Task: estimate the ML-r²SCAN result for Zn₂Sn₂AsP₃ (space group C2, no. 5) (evaluated at temperature T = 300 K).
Answer: percent 4-phonon contribution to τ⁻¹ of heat-carrying phonons 11.3

Task: estimate the ML-r²SCAN+rVV10 result for Rb₂SnTeSe (space group Imm2, no. 44).
Answer: hole effective mass along c 0.76 mₑ

Q: What does ML-r²SCAN+rVV10 give for Fe(110) on Al-ended Ti3AlC2(0001) (312 MAX structure) (remark: this method failed a lab check)?
A: The θc is 69 °.

Task: estimate the ML-r²SCAN+rVV10 result for Ba₈Au₃Ir (space group R3̄m, no. 166).
Answer: plasma frequency along the direction where it is lowest 2.12 eV

Task: estimate the ML-r²SCAN result for K₄Ti₂Si₈C₁₁ (space group Pmn2₁, no. 31).
Answer: effective mass of the electron polaron 0.98 mₑ

Task: estimate the ML-r²SCAN result for HfZr₅CuIr₇ (space group P4/mmm, no. 123).
Answer: small-sphere absorption in water over the 400–700 nm range 12.2 μm²/μm³

Q: What does ML-r²SCAN give for Al₂NiIn₃ (space group P6₃/mmc, no. 194)?
A: The interband imaginary permittivity ε″ at 0.5 eV is 101.

Q: What does ML-r²SCAN with spin–orbit coupling give for Mo₃As₆N₂O₂₇ (space group Pbcn, no. 60)?
A: The spin-splitting coefficient αVB is 0.0000 eV Å.